{"compound": "Mg1 Ni1 O5 Pr2", "space_group": "Immm", "method": "ML-r2SCAN+U", "bulk over shear modulus": 1.93}
{"compound": "V2NbAu", "space_group": "P4/mmm", "method": "ML-r²SCAN", "bulk over shear modulus": 2.55}
{"compound": "Ag1 O1 Ti2 Zr1", "space_group": "P2_1/c", "method": "ML-r²SCAN", "bulk over shear modulus": 2.19}
{"compound": "Ag2 La3 Rh1", "space_group": "P4/mmm", "method": "ML-r²SCAN", "bulk over shear modulus": 4.91}
{"compound": "F5 N1 Zn4", "space_group": "Immm", "method": "ML-r²SCAN", "bulk over shear modulus": 2.88}
{"compound": "Ru2 Sc8 Zn1", "space_group": "Imm2", "method": "ML-r²SCAN", "bulk over shear modulus": 3.01}
{"compound": "B1 K1 V1", "space_group": "P-62m", "method": "ML-r²SCAN", "bulk over shear modulus": 1.99}
{"compound": "Ho1 Mg1 Ni1", "space_group": "P-62m", "method": "ML-r²SCAN", "bulk over shear modulus": 3.31}
{"compound": "As2 Eu1 Ni1", "space_group": "Cmcm", "method": "ML-r²SCAN", "bulk over shear modulus": 2.17}
{"compound": "Ac1 B4 W3", "space_group": "Pmm2", "method": "ML-r²SCAN", "bulk over shear modulus": 1.67}
{"compound": "Ni2 Sn5 Y4", "space_group": "P2/m", "method": "ML-r²SCAN", "bulk over shear modulus": 1.89}
{"compound": "Ba2 Ga1 In3", "space_group": "Cm", "method": "ML-r²SCAN", "bulk over shear modulus": 1.45}
{"compound": "Al3 In1 Pt4 Sr2", "space_group": "P-4m2", "method": "ML-r²SCAN", "bulk over shear modulus": 5.00}
{"compound": "Pd2CrS4", "space_group": "P-1", "method": "ML-r²SCAN", "bulk over shear modulus": 2.49}
{"compound": "Ca2 Mg1 Sr1", "space_group": "P4mm", "method": "ML-r²SCAN", "bulk over shear modulus": 1.82}
{"compound": "Ba1 Cd2 Ge2 Sr1", "space_group": "P-3m1", "method": "ML-r²SCAN", "bulk over shear modulus": 1.40}
{"compound": "Mo1 Nb3 O24 P6", "space_group": "R3", "method": "ML-r2SCAN+U", "bulk over shear modulus": 1.50}
{"compound": "Ga3 Ni1 Ru2 Ti3", "space_group": "P-62m", "method": "ML-r²SCAN", "bulk over shear modulus": 2.20}
{"compound": "NiNb2O6 (nickel niobate)", "space_group": "P4_2/mnm", "method": "ML-r2SCAN+U", "bulk over shear modulus": 2.20}
{"compound": "Co4 Zn13", "space_group": "I4/m", "method": "ML-r²SCAN", "bulk over shear modulus": 2.35}
{"compound": "In1 Mg1 Ni1 Pd1", "space_group": "F-43m", "method": "ML-r²SCAN", "bulk over shear modulus": 3.58}
{"compound": "Au1 Ga2 Mg8 Pt6 Sr3", "space_group": "Cm", "method": "ML-r²SCAN", "bulk over shear modulus": 2.73}
{"compound": "Dy2Be2GeO7", "space_group": "P-421m", "method": "ML-r²SCAN", "bulk over shear modulus": 1.87}
{"compound": "As1 La2 N1", "space_group": "Pnma", "method": "ML-r2SCAN+rVV10", "bulk over shear modulus": 2.19}